Values estimated by a neural network for real and hypothetical materials (not first-principles results).

We ran ML-hybrid DFT (HSE06) on Co3V(PO4)4 (C2/m) and found that its predicted band gap E_g is 1.5 eV.
When LiCu2InF8 (I422) is calculated with ML-hybrid DFT (HSE06), the predicted band gap E_g is 5.3 eV.
We ran ML-hybrid DFT (HSE06) on Rb2ZnP2Se6 (P-1) and found that its predicted band gap E_g is 2.8 eV.
When SrCa3HfZr3S12 (P-1) is calculated with ML-hybrid DFT (HSE06), the predicted band gap E_g is 2.3 eV.
When Mg3W2TeO12 (P2/c) is calculated with ML-hybrid DFT (HSE06), the predicted band gap E_g is 4.5 eV.
We ran ML-hybrid DFT (HSE06) on NaBiCdO4 (Imma) and found that its predicted band gap E_g is 1.9 eV.
We ran ML-hybrid DFT (HSE06) on IrSn3S (P4/nmm) and found that its predicted band gap E_g is 0.0 eV.
When Ba4Mn2O7 (Cmce) is calculated with ML-hybrid DFT (HSE06), the predicted band gap E_g is 3.4 eV.